Machine-learning estimates, not calculations

Ag(110) [Fm-3m]/Pd4S(001) [P-421c] by ML-predicted r2SCAN+rVV10 -> ideal work of separation 2.6 J/m^2
TiB2(10-11) [P6/mmm]/HfSi(001) [Pnma] by ML-predicted r2SCAN+rVV10 -> ideal work of separation 2.8 J/m^2
Fm-3m SrSe(100) on Pnma GeS(100) by ML-predicted r2SCAN+rVV10 -> ideal work of separation 0.5 J/m^2
P41212 Ti5Si4(100) on P-3m1 Pd3P2S8(0001) by ML-predicted r2SCAN+rVV10 (remark: this method failed a lab check: work of separation) -> ideal work of separation 1.8 J/m^2
Fm-3m Ir(100) on Pm-3m LaAlO3(100) by ML-predicted r2SCAN+rVV10 (remark: this method failed a lab check: work of separation) -> ideal work of separation 2.2 J/m^2
YB6(110) [Pm-3m]/LaScO3(100) [Pnma] by ML-predicted r2SCAN+rVV10 (remark: this method failed a lab check: work of separation) -> ideal work of separation 2.1 J/m^2
Th(110) [Fm-3m]/NiB(110) [Cmcm] by ML-predicted r2SCAN+rVV10 -> ideal work of separation 3.6 J/m^2
Pm-3m LaSn3(110) on Pm-3n Mo3Ge(110) by ML-predicted r2SCAN+rVV10 -> ideal work of separation 3.7 J/m^2
TaC(100) [Fm-3m]/SmRh(110) [Pm-3m] by ML-predicted r2SCAN+rVV10 -> ideal work of separation 2.6 J/m^2
NbTe4(100) [P4/mcc]/Nb6C5(11-1) [C2/m] by ML-predicted r2SCAN+rVV10 -> ideal work of separation 2 J/m^2
SrGd2O4(001) [Pnma]/Pr2O2S(0001) [P-3m1] by ML-predicted r2SCAN+rVV10 -> ideal work of separation 1.1 J/m^2
P-6m2 NbN(10-10) on I-43d Y2C3(110) by ML-predicted r2SCAN+rVV10 -> ideal work of separation 2.5 J/m^2
Mo3Ge(100) [Pm-3n]/LiOH(001) [P4/nmm] by ML-predicted r2SCAN+rVV10 (remark: this method failed a lab check: work of separation) -> ideal work of separation 0.9 J/m^2
Pnma Cr3C(011) on R-3m RbDyO2(10-14) by ML-predicted r2SCAN+rVV10 (remark: this method failed a lab check: work of separation) -> ideal work of separation 1.9 J/m^2
P63/mcm Ti5Si3(10-11) on Pnma PtSi(101) by ML-predicted r2SCAN+rVV10 -> ideal work of separation 3.7 J/m^2
Pnma BiCuS2(001) on C2/c LaNbO4(110) by ML-predicted r2SCAN+rVV10 -> ideal work of separation 0.7 J/m^2